Within ML-HSE, Ca6 Ga1 In1 Sb6 (Pnma, No. 62) is found to have a predicted bandgap energy of 0.56 eV.
Ca6 N4 P1 Y1 (P6_3/mmc, No. 194) was studied in ML-HSE, where its predicted bandgap energy equals 1.47 eV.